- orthorhombic AlCeS3 (aluminum cerium sulfide) (space group Cmc21): ML-r2SCAN+rVV10 elastic constant (C66) 18.4 GPa
- monoclinic Ca2MgRhO6 (calcium magnesium rhodium oxide) (space group P21/c): ML-r²SCAN elastic constant (C66) 79.9 GPa